Crystal, Method, Mass per unit volume [g/cc]
a-GaSbTeSe (atomic ratio Ga:Sb:Te:Se = 19:8:59:14), an ML model of a learned potential, 5.43
a-GeAsTeS (atomic ratio Ge:As:Te:S = 4:38:35:23), an ML model of a learned potential, 4.52